{"compound": "BaGaPt", "space_group": "#62", "method": "ML-DFT-r2SCAN", "bulk modulus [GPa]": 56}
{"compound": "BBaF₂GaO₃ (101̄0)", "space_group": "#190", "system": "from the bulk band edges", "method": "ML-DFT-HSE06", "ionization potential [eV]": 7.56}
{"compound": "AsInSZn (010)", "space_group": "#31", "method": "ML-r2SCAN+rVV10", "surface energy [J/m²]": 0.53}
{"compound": "zinc aluminate", "space_group": "#62", "method": "ML-DFT-r2SCAN", "static permittivity": 12.3}
{"compound": "In₅Pt₆Sm₃", "space_group": "#71", "method": "ML-DFT-r2SCAN", "energy of formation [eV per atom]": -0.92}
{"compound": "NbSe₂/single-layer SnS junction", "method": "ML-r2SCAN+rVV10 with HSE06 band edges", "remark": "this method failed a lab check", "electron barrier [eV]": 1.87}
{"compound": "Ag₂InZn (111)", "space_group": "#63", "method": "ML-DFT-r2SCAN", "work function [eV]": 4.24}
{"compound": "Sr5Si3", "space_group": "I4/mcm", "system": "neutral Sr vacancy, Sr-rich", "method": "ML-DFT-r2SCAN", "defect formation energy [eV]": 1.49}
{"compound": "As₂BeGe", "space_group": "#122", "system": "temperature: 300", "method": "ML-DFT-r2SCAN", "mean lattice thermal conductivity with one isotope of each element at 300 K by the Boltzmann equation in r2SCAN [W/(m K)]": 55}
{"compound": "amorphous Co56Ta22Zn22 oxide", "method": "ML-r2SCAN+rVV10", "remark": "a learned potential made the glass", "Young's modulus [GPa]": 96}
{"compound": "C₈H₄F₄N₂O", "space_group": "#2", "method": "ML-r2SCAN+rVV10", "predicted band gap [eV]": 3.03}
{"compound": "Cs₈Sb (110)", "space_group": "#87", "method": "ML-RPBE", "adsorption energy of H by RPBE [eV]": -0.05}
{"compound": "film of tetragonal BaNb₄O₆(001) on tetragonal Sr₃Ti₂O₇(001)", "method": "ML-r2SCAN+rVV10 with HSE06 band edges", "remark": "this method failed a lab check", "electron barrier [eV]": 0.36}
{"compound": "amorphous Te-Sb-Se-Si (26 at.% Sb, 23 at.% Se and 8 at.% Si, balance Te)", "method": "ML-r2SCAN+D3", "remark": "a learned potential made the glass", "formation energy [eV/atom]": -0.09}
{"compound": "BaTaNbCu2O8", "space_group": "P-1", "method": "ML-r2SCAN+U", "predicted band gap [eV]": 2.00}
{"compound": "Sc5TiN3", "space_group": "P-3m1", "system": "neutral N vacancy, N-rich", "method": "ML-DFT-r2SCAN", "defect formation energy [eV]": 4.73}